| formula | functional | remark | zero-frequency dielectric constant |
|---|---|---|---|
| melt-quenched amorphous Y86C8N6 (mass density 2.417 g cm⁻³) | ML-DFT (r2SCAN) | a learned potential made the glass | 16 |
| melt-quenched amorphous (SiO2)0.844(B2O3)0.087(Y2O3)0.069 | ML-DFT (r2SCAN) | a learned potential made the glass | 5.0 |